Machine-learning estimates, not calculations

[surrogate r2SCAN+rVV10] Ta3B2(110) [P4/mbm] deposited on FeAl3Si2(110) [Pbcn]: work of separation = 4 J/m2
[surrogate r2SCAN+rVV10] film of Ru(0001) on graphite-type C(0001) (remark: this method failed its lab check): work of separation = 0.8 J/m2
[surrogate r2SCAN+rVV10] Cu3PSe4(010) [Pmn21] deposited on Sb2Te3(0001) [R-3m]: work of separation = 0.3 J/m2
[surrogate r2SCAN+rVV10] Hf3AlN(001) [Cmcm] deposited on PtTe(0001) [R-3m]: work of separation = 1.9 J/m2
[surrogate r2SCAN+rVV10] Cmcm Nb2B3(010) on Pm-3m HoHg(110): work of separation = 3.2 J/m2
[surrogate r2SCAN+rVV10] Bi(0001) on V-ended V3Si(001) (A15 structure) (remark: this method has passed no lab check, and failed one on pairs that react): work of separation = 1.8 J/m2
[surrogate r2SCAN+rVV10] TiSi2(021) [Cmcm] deposited on CsAuCl3(001) [I4/mmm] (remark: this method failed a lab check: work of separation): work of separation = 0.3 J/m2
[surrogate r2SCAN+rVV10] film of Cd(0001) on Sn-ended SrSnO3(010) (remark: this method failed a lab check: a work of adhesion's change between two substrates): work of separation = 1.1 J/m2
[surrogate r2SCAN+rVV10] PdSb2(100) [Pa-3] deposited on Fe(100) [Im-3m]: work of separation = 2.4 J/m2
[surrogate r2SCAN+rVV10] Cu(111) [Fm-3m] deposited on Zr2Si(001) [I4/mcm]: work of separation = 3.4 J/m2
[surrogate r2SCAN+rVV10] Pt2Si(101) [I4/mmm] deposited on ZnS(110) [F-43m] (remark: this method failed a lab check: work of separation): work of separation = 1.1 J/m2
[surrogate r2SCAN+rVV10] WN(10-10) [P-6m2] deposited on Co2Al9(011) [P21/c]: work of separation = 2 J/m2
[surrogate r2SCAN+rVV10] VP(10-10) [P63/mmc] deposited on SiC(100) [F-43m] (remark: this method failed a lab check: work of separation): work of separation = 4.5 J/m2
[surrogate r2SCAN+rVV10] Ti(10-11) [P63/mmc] deposited on WP2(010) [Cmc21]: work of separation = 4.8 J/m2
[surrogate r2SCAN+rVV10] TbMg(110) [Pm-3m] deposited on MnAs(10-10) [P63/mmc]: work of separation = 2.1 J/m2
[surrogate r2SCAN+rVV10] Sr2GeSe4(010) [Ama2] deposited on Sr3BiN(110) [Pm-3m]: work of separation = 1.2 J/m2
[surrogate r2SCAN+rVV10] V2B3(010) [Cmcm] deposited on PdGe(011) [Pnma]: work of separation = 3.2 J/m2
[surrogate r2SCAN+rVV10] Li(110) [Im-3m] deposited on CaTi2O4(021) [Cmcm]: work of separation = 2.1 J/m2
[surrogate r2SCAN+rVV10] Hf2Te(100) [C2/m] deposited on CoSn2(101) [I4/mcm]: work of separation = 1.5 J/m2
[surrogate r2SCAN+rVV10] TaMoN(001) [P4/nmm] deposited on IrSi(101) [Pnma]: work of separation = 1.8 J/m2
[surrogate r2SCAN+rVV10] Pm-3m ScPt3(100) on P4/mbm Hf3Si2(100): work of separation = 4.9 J/m2
[surrogate r2SCAN+rVV10] TaB(111) [Cmcm] deposited on CoSn2(110) [I4/mcm]: work of separation = 3 J/m2
[surrogate r2SCAN+rVV10] Mo3Ge(110) [Pm-3n] deposited on TaAs2(20-1) [C2/m]: work of separation = 3.4 J/m2
[surrogate r2SCAN+rVV10] AlB2(10-11) [P6/mmm] deposited on TiSi2(001) [Fddd]: work of separation = 2.6 J/m2
[surrogate r2SCAN+rVV10] Ni3Sn4(001) [C2/m] deposited on TaNi2(001) [I4/mmm]: work of separation = 3.2 J/m2
[surrogate r2SCAN+rVV10] film of Zr(0001) on anatase-type TiO2(001) (remark: this method failed a lab check: a work of adhesion's change between two substrates): work of separation = 2.8 J/m2
[surrogate r2SCAN+rVV10] P63/mmc Hf(10-11) on P42/mnm SnO2(101) (remark: this method failed a lab check: work of separation): work of separation = 6.1 J/m2
[surrogate r2SCAN+rVV10] P4mm BaTiO3(110) on Pnma CaSnO3(010): work of separation = 1.5 J/m2
[surrogate r2SCAN+rVV10] Ni3B(010) [Pnma] deposited on LiBr(100) [Fm-3m] (remark: this method failed a lab check: work of separation): work of separation = 1 J/m2
[surrogate r2SCAN+rVV10] ZrRh3(110) [Pm-3m] deposited on BaMoO3(110) [Pm-3m]: work of separation = 2.5 J/m2
[surrogate r2SCAN+rVV10] CoAl(111) [Pm-3m] deposited on RuAs2(010) [Pnnm] (remark: this method failed a lab check: work of separation): work of separation = 2.9 J/m2
[surrogate r2SCAN+rVV10] AlN(11-20) [P63mc] deposited on TlCl(110) [Pm-3m]: work of separation = 0.6 J/m2